Machine-learning estimates, not calculations

diamond (C), nearest-neighbour pair of the Be-on-C substitution and a single Cu interstitial / ML-HSE06 (remark: shallow levels aren't counted) / position of the 0/-1 level above the VBM: 1.53 eV
zinc-blende GaP [F-43m], Ta replacing a Ga atom beside O in place of one P atom / estimated HSE06 (remark: shallow levels aren't counted) / thermodynamic +2/+1 level above the valence band: 0.29 eV
α-Al2O3, one B atom in place of a host Al atom and a single Mg atom replacing Al on neighbouring sites / ML-estimated HSE06 (remark: shallow levels aren't counted) / transition level above valence band (+2/+1): 0.21 eV
monoclinic ZrO2 [P2_1/c], defect pair of substitutional Mn on the Zr site and vanadium at an interstitial site / ML-HSE06 hybrid DFT (remark: shallow levels aren't counted) / E(2−/1−) - E_VBM: 4.43 eV
polar orthorhombic HfO2 [Pca21], Sn on Hf's site next to Ta on Hf's site / ML-HSE06 (remark: shallow levels aren't counted) / position of the -1/-2 level above the VBM: 4.96 eV
zinc-blende GaAs [F-43m], fluorine in place of one arsenic atom next to a silicon atom occupying an arsenic site / surrogate HSE06 (remark: shallow levels aren't counted) / position of the +1/-1 level above the VBM: 0.96 eV
2H-WS2 [P63/mmc], Cu occupying one W site paired with substitutional Hf on the W site at nearest-neighbour distance / ML-predicted HSE06 (remark: shallow levels aren't counted) / -1/-2 charge-state transition energy above the VBM: 0.67 eV
HfZrO4 [Pc], Cu on Hf's site next to Ti on Zr's site, an ordered alloy / ML-predicted HSE06 (remark: shallow levels aren't counted) / ε(-2/-3) above the valence band maximum: 2.85 eV
hexagonal GaN, Co atom at an interstitial site beside O in place of one N atom / surrogate HSE06 (remark: shallow levels aren't counted) / ε(+3/+2) − E_V: 0.66 eV
4H-SiC, Cl occupying one C site adjacent to N at an interstitial site / surrogate HSE06 (remark: shallow levels aren't counted) / transition level above valence band (+1/0): 2.46 eV
β-Ga2O3, extra, interstitial copper atom paired with an extra, interstitial lithium atom / estimated HSE06 (remark: shallow levels aren't counted) / +2/0 level relative to the VBM: 3.66 eV
wurtzite ZnO, single Hf atom replacing Zn paired with one Ti atom in place of a host Zn atom at nearest-neighbour distance / estimated HSE06 (remark: shallow levels aren't counted) / transition level above valence band (+4/+3): 1.47 eV